# Machine-learning estimates for possibly hypothetical materials (not calculations)

C10H8MnN6O4Ge2 (space group P-1, triclinic) / ML-HSE06 hybrid DFT / electronic permittivity 2.83
AgPaO3 (space group Pnma, orthorhombic) / ML-HSE06 hybrid DFT / electronic permittivity 4.72